Surrogate-model predictions for real and hypothetical materials:

With ML-r²SCAN with HSE06 band edges, we obtain for NbPt2 on c-BN(001) (remark: this method failed a lab check) an E_c − E_F at the interface of 3.5 eV.